Estimated by a model fitted to DFT

Crystal	Space group	Case	Functional	Remark	Result
CuAu-I ordered InGaAs2	P-4m2	F_{i}–V_{As} complex, chemically ordered alloy	ML-estimated HSE06 hybrid DFT	-	binding energy (positive if they attract) (v_As(+1) + F_i(0) → v_As–F_i(+1)) 1.31 eV
monoclinic hafnium zirconium oxide HfZrO4	Pc	Mg_{Zr}–Be_{Hf} complex, chemically ordered alloy	ML-estimated HSE06 hybrid DFT	shallow levels aren't counted	transition level above valence band (0/-1) 1.48 eV
gallium arsenide GaAs	-	K_{i}–Se_{As} complex	ML-predicted HSE06 hybrid DFT	-	binding energy (positive if they attract) (between neutral defects) -0.07 eV
AlAs	F-43m	Sb migration by the interstitial mechanism, zinc-blende, charge -1	estimated HSE06 hybrid DFT	-	migration barrier 0.91 eV
Si	-	As_{Si}–Ag_{Si} complex	ML-HSE06 hybrid DFT	-	binding energy (positive if they attract) (Fermi level at the valence band's top) 0.43 eV
rutile SnO2	P42/mnm	Mo on Sn's site next to Mo on Sn's site	ML-HSE06 hybrid DFT	shallow levels aren't counted	transition level above valence band (+3/+2) 1.39 eV
2H-WSe2	-	Ta_{W}–O_{Se} complex	estimated HSE06 hybrid DFT	-	binding energy (positive if they attract) (O_Se(0) + Ta_W(-1) + h⁺ → O_Se–Ta_W(0)) 0.34 eV
monoclinic HfO2	-	Li_{i}–Ta_{Hf} complex	surrogate HSE06 hybrid DFT	-	binding energy (positive if they attract) (Ta_Hf(-1) + Li_i(+1) → Ta_Hf–Li_i(0)) 0.57 eV
alpha-quartz SiO2	P3_221	P_{O}–Li_{Si} complex	ML-predicted HSE06 hybrid DFT	-	binding energy (positive if they attract) (Li_Si(-3) + P_O(-1) → Li_Si–P_O(-4)) -1.38 eV
bixbyite In2O3	-	Be_{In}–As_{O} complex	ML-predicted HSE06 hybrid DFT	-	binding energy (positive if they attract) (Fermi level at the host's own trapped hole's level) 2.56 eV
hexagonal La2O3	P-3m1	Be_{i}–Hf_{La} complex	estimated HSE06 hybrid DFT	-	binding energy (positive if they attract) (Hf_La(+1) + Be_i(0) → Hf_La–Be_i(+1)) 0.4 eV
sinoite (Si2N2O)	-	Nb_{Si}–La_{Si} complex	estimated HSE06 hybrid DFT	shallow levels aren't counted	transition level above valence band (+1/0) 1.09 eV